Ru(11-20)/1L WSSe (S side down) was studied in ML-r2SCAN+rVV10 with HSE06 band edges (remark: this method failed a lab check), where its electron barrier equals 0.80 eV. monoclinic Pt3ZrInAg (C2/c) was studied in ML-r2SCAN+rVV10, where its formation energy equals -0.69 eV per atom. Within ML-HSE06, Ge2MoN4 (R3m) is found to have an estimated band gap of 1.61 eV. the junction between Ge1−xSnx (x = 0.09375) and In0.25Ga0.75As0.25P0.75 grown on GaAs(001) was studied in ML-HSE06 + spin-orbit coupling (remark: this method failed a lab check), where its electron barrier from the first layer into the second equals 0.29 eV. The (100) surface of Sc4O5 (I4/m) was studied in ML-r2SCAN, where its work function equals 2.68 eV. Within ML-r2SCAN, quasi-harmonic to first order, triclinic Co2Ga6Li10Na9F42 (P-1) is found to have a mean linear thermal expansion at 300 K by r2SCAN of 27.0 10⁻⁶/K. R-3m PtCoO2(01-12) on P-3m1 BaMg2As2(0001) was studied in ML-r2SCAN+rVV10 with HSE06 band edges (remark: this method failed a lab check), where its electron barrier equals 0.92 eV. triclinic CH8N4O4S (P-1) was studied in ML-r2SCAN, where its hole mass equals 10.6 m_e. Within ML-HSE06, Li_Mg in tetragonal ordered Mg0.5Hg0.5SiP2 (I-4) (remark: further charges may be stable) is found to have a transition level above valence band (0/-1) of 0.10 eV. a β-W(100)/Na2O(110) junction was studied in ML-r2SCAN+rVV10 (remark: this method failed a lab check), where its work of separation equals 2.29 J/m². Cu(001) on BeO(11−20) (wurtzite structure) was studied in ML-r2SCAN+rVV10 (remark: this method failed a lab check), where its work of separation equals 0.69 J/m². orthorhombic GaNi5La12 (Immm) was studied in ML-PBEsol + spin-orbit coupling, where its resistivity at 300 K equals 264 μΩ cm. The (210) surface plane of cubic RuCo7 (Fm-3m) was studied in ML-r2SCAN, where its surface energy equals 2.61 J/m². Within ML-r2SCAN, the (11-20) surface plane of hexagonal Ir3SV2 (P-62m) is found to have a work function of 4.55 eV. AgAu5Ge (P4/mmm) was studied in ML-r2SCAN, where its shear modulus equals 20.2 GPa. monoclinic Sn2AgCaSe4 (P2/m) was studied in ML-r2SCAN, where its resistivity at 300 K equals 83 μΩ cm. Within ML-r2SCAN+rVV10, Hg2TeS5 (Cmcm) is found to have a mean electron effective mass of 0.32 electron masses. amorphous 69.1HfO2–11.5Bi2O3–9.7Ta2O5–9.7ZnO (mol%) was studied in ML-r2SCAN with HSE06's shift (remark: a learned potential made the glass; this method failed a lab check), where its estimated Tauc gap equals 4.30 eV. Within ML-r2SCAN+rVV10, a LuS(100)/V2B3(111) junction (remark: this method failed a lab check) is found to have a work of separation of 2.27 J/m². a PdTe2(0001)/LiF(100) Schottky contact was studied in ML-r2SCAN+rVV10 with HSE06 band edges (remark: this method failed a lab check), where its electron barrier equals 5.58 eV. Within ML-r2SCAN, hexagonal Cr5Ge3Bi (P6_3/mcm) (remark: without LO-TO splitting) is found to have a highest zone-center phonon frequency of 290 cm⁻¹. tetragonal AlNb2Zr (P4/mmm) was studied in ML-r2SCAN, where its formation energy equals -0.19 eV per atom. a CdF2(110)/AgInS2(101) junction was studied in ML-r2SCAN+rVV10 (remark: this method failed a lab check), where its work of separation equals 0.84 J/m². rhombohedral CuPd6Ba2B (R-3m) was studied in ML-r2SCAN, where its shear modulus equals 31.0 GPa. Within ML-r2SCAN with HSE06 band edges, Sb_Ge in tetragonal MgAg2GeO4 (I-4) (remark: further charges may be stable) is found to have a transition level above valence band (+1/0) of 1.89 eV. PdIn6Bi2 (P-62m) was studied in ML-r2SCAN+rVV10, where its bulk modulus equals 55 GPa. Within ML-r2SCAN with HSE06 band edges, 6H-SiC(0001) covered by RhSn (remark: this method failed a lab check) is found to have an electron barrier of 1.22 eV. Within ML-r2SCAN with hybrid band edges, Si0.8Al0.2O1.38N0.35 deposited on 1L MoS2 (remark: a learned potential made the glass; this method failed a lab check) is found to have an electron barrier of 2.71 eV. Neutral V_O in rhombohedral MnNi3Mg3O8 (R-3m) (at the O-rich extreme) was studied in ML-r2SCAN+U, where its formation energy equals 4.31 eV. Within ML-r2SCAN+rVV10 with HSE06 band edges, VTe2/1L BiOCl (remark: this method failed a lab check) is found to have an electron barrier of 0.18 eV. Within ML-r2SCAN, monoclinic MgNa4P2 (Cc) is found to have a formation energy of -0.57 eV per atom. triclinic MoBiCsSe5 (P1) was studied in ML-r2SCAN+rVV10, where its formation energy equals -0.64 eV per atom.